Estimates for ideal, clean interfaces

{"formula": "I4/mcm CuAl2(101) on Fm-3m GdSb(100)", "xc": "ML-estimated r²SCAN+rVV10", "work of interfacial separation [J m-2]": 1.5}
{"formula": "I4/mcm V5Si3 (100) deposited on I4/mmm Na4OI2 (001)", "xc": "ML-estimated r²SCAN+rVV10", "remark": "this method failed a lab check: work of separation", "work of interfacial separation [J m-2]": 0.9}
{"formula": "Pm-3m ZrRu(110) on Fm-3m Na2O(110)", "xc": "ML-estimated r²SCAN+rVV10", "remark": "this method failed a lab check: work of separation", "work of interfacial separation [J m-2]": 1.9}
{"formula": "Pm-3m ScRh3 (110) deposited on I4/mmm Bi2O2Se (103)", "xc": "ML-estimated r²SCAN+rVV10", "remark": "this method failed a lab check: work of separation", "work of interfacial separation [J m-2]": 2.1}
{"formula": "I4_1/amd Mo2N (101) deposited on Pm-3m MgAu (110)", "xc": "ML-estimated r²SCAN+rVV10", "work of interfacial separation [J m-2]": 2.9}
{"formula": "P4/nmm BaZrN2 (001) deposited on Fm-3m NaF (100)", "xc": "ML-estimated r²SCAN+rVV10", "work of interfacial separation [J m-2]": 0.4}
{"formula": "anti-rutile-type Ti2N (101) with a Re (0001) overlayer", "xc": "ML-estimated r²SCAN+rVV10", "remark": "this method has passed no lab check, and failed one on pairs that react", "work of separation (WoS) [J m-2]": 3.9}
{"formula": "P63/mcm Zr5Al3C(0001) on P-3m1 Ta2C(0001)", "xc": "ML-estimated r²SCAN+rVV10", "work of interfacial separation [J m-2]": 4.5}